ML-r²SCAN predicts that amorphous Ge31Sb46Se23 (remark: a learned potential made the glass) has a static dielectric constant ε0 of 33.2.
ML-r²SCAN gives amorphous Si0.61Al0.39O1.14N0.443 (remark: a learned potential made the glass) a static dielectric constant ε0 of 6.80.
ML-r²SCAN predicts that amorphous (La2O3)0.338(SiO2)0.561(B2O3)0.101 (remark: a learned potential made the glass) has a static dielectric constant ε0 of 13.6.
ML-r²SCAN gives amorphous Se22In18Te60 (remark: a learned potential made the glass) a static dielectric constant ε0 of 28.7.